Estimates for ideal, clean interfaces

{"formula": "Fm-3m Pt(111) on I4/mmm Ca4P2O(001)", "xc": "ML-predicted r2SCAN+rVV10", "remark": "this method failed a lab check: work of separation", "work of separation [J/m²]": 2.15}
{"formula": "hexagonal AlN(10-10)/tetragonal K2PtCl4(111) junction", "xc": "ML-predicted r2SCAN+rVV10", "work of separation [J/m²]": 0.6}
{"formula": "tetragonal CrO2(101)/body-centered tetragonal In(001) junction", "xc": "ML-predicted r2SCAN+rVV10", "work of separation [J/m²]": 1.5}
{"formula": "Ti(0001)/Ru-terminated RuSi(111) interface", "xc": "ML-predicted r2SCAN+rVV10", "remark": "this method has passed no lab check, and failed one on pairs that react", "work of separation [J/m²]": 5.08}
{"formula": "Fm-3m DyH2(111) on P-4m2 HgCdTe2(100) [zincblende (110)]", "xc": "ML-predicted r2SCAN+rVV10", "remark": "this method failed a lab check: work of separation", "work of separation [J/m²]": 1.23}
{"formula": "P6/mmm YGa2(10-11) on P63/mcm Zr5Al3C(10-10)", "xc": "ML-predicted r2SCAN+rVV10", "work of separation [J/m²]": 2.42}
{"formula": "hexagonal InN(11-20)/chalcopyrite MgGeAs2(001) junction", "xc": "ML-predicted r2SCAN+rVV10", "work of separation [J/m²]": 2.21}
{"formula": "Fm-3m Cu(110) on Fd-3m Lu2Sn2O7(110)", "xc": "ML-predicted r2SCAN+rVV10", "remark": "this method failed a lab check: work of separation", "work of separation [J/m²]": 1.46}
{"formula": "hexagonal TaB2(10-11)/orthorhombic MoP2(021) junction", "xc": "ML-predicted r2SCAN+rVV10", "work of separation [J/m²]": 2.11}
{"formula": "orthorhombic LaRh(010)/pyrite-type CuS2(110) junction", "xc": "ML-predicted r2SCAN+rVV10", "work of separation [J/m²]": 3.52}
{"formula": "cubic ScPt(111)/oP10-CrB4(100) junction", "xc": "ML-predicted r2SCAN+rVV10", "work of separation [J/m²]": 3.82}
{"formula": "I-43m Pd16S7(110) on I-4 Ti3Ge(110)", "xc": "ML-predicted r2SCAN+rVV10", "work of separation [J/m²]": 3.74}
{"formula": "CsCl-type YbIn(110)/fcc Cu(100) junction", "xc": "ML-predicted r2SCAN+rVV10", "work of separation [J/m²]": 2.84}
{"formula": "Pm-3m HoTl(110) on I4/mmm BaO2(001)", "xc": "ML-predicted r2SCAN+rVV10", "remark": "this method failed a lab check: work of separation", "work of separation [J/m²]": 3.64}
{"formula": "TiSi2(001) (Fddd)/tetragonal Na2HgO2(110) junction", "xc": "ML-predicted r2SCAN+rVV10", "remark": "this method failed a lab check: work of separation", "work of separation [J/m²]": 1.91}
{"formula": "P63/mmc Ti(10-10) on R3m KBrO3(11-20)", "xc": "ML-predicted r2SCAN+rVV10", "remark": "this method failed a lab check: work of separation", "work of separation [J/m²]": 8.32}
{"formula": "trigonal La2O3(0001)/hexagonal Si3N4(0001) junction", "xc": "ML-predicted r2SCAN+rVV10", "work of separation [J/m²]": 3.2}
{"formula": "CuPd(110)/ZrC(001) interface", "xc": "ML-predicted r2SCAN+rVV10", "remark": "this method has passed no lab check, and failed one on pairs that react", "work of separation [J/m²]": 2.81}
{"formula": "bcc Li(111)/hexagonal SrCuAs(11-20) junction", "xc": "ML-predicted r2SCAN+rVV10", "remark": "this method failed a lab check: work of separation", "work of separation [J/m²]": 1.26}
{"formula": "Cu3Au(111)/VC(110) interface", "xc": "ML-predicted r2SCAN+rVV10", "remark": "this method has passed no lab check, and failed one on pairs that react", "work of separation [J/m²]": 3.39}
{"formula": "hexagonal HfB2(10-11)/hexagonal Ru(10-11) junction", "xc": "ML-predicted r2SCAN+rVV10", "work of separation [J/m²]": 4.89}
{"formula": "L12 ScRh3(100)/rhombohedral CuRhO2(01-12) junction", "xc": "ML-predicted r2SCAN+rVV10", "remark": "this method failed a lab check: work of separation", "work of separation [J/m²]": 3.13}
{"formula": "cubic HfW2(111)/hexagonal Hf(0001) junction", "xc": "ML-predicted r2SCAN+rVV10", "work of separation [J/m²]": 6.23}
{"formula": "L21 Co2FeAl(100)/orthorhombic InS(100) junction", "xc": "ML-predicted r2SCAN+rVV10", "remark": "this method failed a lab check: work of separation", "work of separation [J/m²]": 2.28}
{"formula": "trigonal ZrTe2(0001)/trigonal Li2CeP2(0001) junction", "xc": "ML-predicted r2SCAN+rVV10", "remark": "this method failed a lab check: work of separation", "work of separation [J/m²]": 0.46}
{"formula": "Fm-3m CsF(100) on Fdd2 Ba3P4(110)", "xc": "ML-predicted r2SCAN+rVV10", "work of separation [J/m²]": 0.43}
{"formula": "rhombohedral CaCN2(01-12)/Ruddlesden-Popper Ba2ZrS4(001) junction", "xc": "ML-predicted r2SCAN+rVV10", "work of separation [J/m²]": 0.45}
{"formula": "tetragonal Sr2TiO4(001)/orthorhombic Sr2Ge(100) junction", "xc": "ML-predicted r2SCAN+rVV10", "work of separation [J/m²]": 0.66}
{"formula": "B2 TbMg(110)/cubic K2Se(111) junction", "xc": "ML-predicted r2SCAN+rVV10", "remark": "this method failed a lab check: work of separation", "work of separation [J/m²]": 0.34}
{"formula": "P-421m BaS3(100) on Fm-3m Na2S(111)", "xc": "ML-predicted r2SCAN+rVV10", "work of separation [J/m²]": 0.33}
{"formula": "Fm-3m Pd(111) on R-3m MoB2(10-14)", "xc": "ML-predicted r2SCAN+rVV10", "work of separation [J/m²]": 3.91}
{"formula": "fcc Rh(110)/orthorhombic SrHfO3(001) junction", "xc": "ML-predicted r2SCAN+rVV10", "remark": "this method failed a lab check: work of separation", "work of separation [J/m²]": 1.71}